Estimates for ideal, clean interfaces

tetragonal Cu2CdSnS4(001) on an orthorhombic Sr3Sn2O7(100) substrate was studied in estimated r2SCAN+rVV10, where its work of separation equals 0.72 J/m².

Within estimated r2SCAN+rVV10, P-3m1 Ti2O(10-10) on Fd-3m C(100) (remark: this method failed a lab check: work of separation) is found to have a work of separation of 6.94 J/m².

orthorhombic NbB(001) on an orthorhombic YSi(111) substrate was studied in estimated r2SCAN+rVV10, where its work of separation equals 2.77 J/m².

Within estimated r2SCAN+rVV10, zircon-type NbBO4(110) on a tetragonal GeO2(100) substrate is found to have a work of separation of 2.23 J/m².

α-Ga(111) on a cubic K2SnCl6(111) substrate was studied in estimated r2SCAN+rVV10 (remark: this method failed a lab check: work of separation), where its work of separation equals 0.45 J/m².

Within estimated r2SCAN+rVV10, body-centered tetragonal In(001) on a cubic NaF(100) substrate (remark: this method failed a lab check: work of separation) is found to have a work of separation of 0.29 J/m².

fcc Cu(110) on a cubic CaTe(100) substrate was studied in estimated r2SCAN+rVV10 (remark: this method failed a lab check: work of separation), where its work of separation equals 1.11 J/m².

Pm-3m NbIr3(110) on Pnma GeSe(100) was studied in estimated r2SCAN+rVV10 (remark: this method failed a lab check: work of separation), where its work of separation equals 2.92 J/m².

Within estimated r2SCAN+rVV10, rhombohedral CdCN2(01-12) on a monoclinic HfZrO4(001) [ferroelectric hafnia (100)] substrate is found to have a work of separation of 0.99 J/m².

orthorhombic BaTiO3(010) on a rhombohedral BiI3(01-12) substrate was studied in estimated r2SCAN+rVV10, where its work of separation equals 0.5 J/m².

Within estimated r2SCAN+rVV10, orthorhombic Ru2Si(001) on a cubic HfW2(100) substrate is found to have a work of separation of 5.37 J/m².

cubic VH2(110) on a chalcopyrite CuBS2(101) substrate was studied in estimated r2SCAN+rVV10 (remark: this method failed a lab check: work of separation), where its work of separation equals 1.4 J/m².